Estimates, from a fitted model

Table. ML-estimated highest optical phonon frequency [THz].
Zn2K3H7 48.3
Mg2InO6Sb 21.2
CrDySb 6.34
CoN2 (cobalt pernitride) 31.6
AlSe (aluminum monoselenide) 13.3
orthorhombic LiMn0.43Sn1.57O4 (Pnma) 22.0
CoGdO3 20.1
CoNdTeO6 21.6
Ag3.25Tl9.75OsO6 13.2
KBrCl2 9.60
Y3HoB4O12 38.7
ordered GaTe1.5Se1.5As 8.64
ReFeBr3O11 28.7
tetragonal Nd0.14Zr1.86Bi (I4/mmm) 7.03
Ni0.05Mg0.95O 14.6
CsCuI3 4.91
Ga3Eu 6.22
Tl4H2O7 45.3
Cu3V2Cs2F18 23.4
YbNb4Sb12 7.25
Mo3Tl8I2Br18 7.53
Te4Al2Co 10.4
Ti2ZnCa2O7 23.6
YCa2CsSiS6 16.8
V4GdHO12 41.3
K2AgGeBiBr10 7.22
LiYSi2O6 32.2
tetragonal Hf0.8Zr0.2SiO4 (I4_1/amd) 30.8
SrBr2N2 39.1
GaN0.96Sb0.04 20.7
Ba2ScAlO5 24.6
La1.4Sr0.8Ca0.8BaMnO7 21.0